Estimated by a model fitted to DFT

surrogate r²SCAN+rVV10 gives GaN(110) (F-43m) with a Pt2Si(112) (I4/mmm) overlayer (remark: this method failed a lab check: work of separation) an interface separation energy of 2.2 J/m^2.

surrogate r²SCAN+rVV10 predicts that Mg(0001) on O-ended PdCoO2(0001) (delafossite structure) (remark: this method has passed no lab check, and failed one on pairs that react) has a work of interfacial separation per unit area of 4.8 J/m^2.

surrogate r²SCAN+rVV10 predicts that GeTe(11-20) (R3m) with a NaN3(01-12) (R-3m) overlayer has an interface separation energy of 0.3 J/m^2.

surrogate r²SCAN+rVV10 gives R-3m KTbS2(10-14) on Pm-3m BaSnO3(110) an interface separation energy of 0.9 J/m^2.